Estimates for ideal, clean interfaces

crystal	theory	remark	result
Pm-3m LaSn$_{3}$ (100)/P-4m2 AlInP$_{2}$ (112) [zincblende (110)] interface	ML-predicted r2SCAN+rVV10	this method failed a lab check: work of separation	work per unit area to separate the interface into two free surfaces 1.13 J m⁻²
Zr (0001)–rutile-structured GeO$_{2}$ (101) interface	ML-predicted r2SCAN+rVV10	this method failed a lab check: a work of adhesion's change between two substrates	reversible work per unit area to separate the interface into two free surfaces 5.88 J m⁻²